Estimated by a model fitted to DFT

Within surrogate r2SCAN+rVV10, hexagonal Nb₅N₆(0001) covered by orthorhombic W₂C(010) is found to have a work of separation of 2.79 J/m².
fcc Ag(110) covered by hexagonal Nb₃S₄(101̄0) was studied in surrogate r2SCAN+rVV10, where its work of separation equals 1.41 J/m².
P4/mmm TiAl(001) on P-31m Ta2N(11-2-1) was studied in surrogate r2SCAN+rVV10, where its work of separation equals 5 J/m².
Within surrogate r2SCAN+rVV10, the TaN(101̄0) (tungsten carbide structure)–Nb(110) interface (remark: this method has passed no lab check, and failed one on pairs that react) is found to have a work of separation of 3.84 J/m².
P-62m TaN(10-11) on Pm-3n Nb3Ge(100) was studied in surrogate r2SCAN+rVV10, where its work of separation equals 3.84 J/m².
α-SrTa₂O₆(100) covered by orthorhombic YGe₃(010) was studied in surrogate r2SCAN+rVV10 (remark: this method failed a lab check: work of separation), where its work of separation equals 1.51 J/m².
cubic LaNi₂(111) covered by orthorhombic Zr₃AlN(001) was studied in surrogate r2SCAN+rVV10, where its work of separation equals 2.4 J/m².
Within surrogate r2SCAN+rVV10, monoclinic Co₂Al₉(011) covered by fcc Al(111) is found to have a work of separation of 2.18 J/m².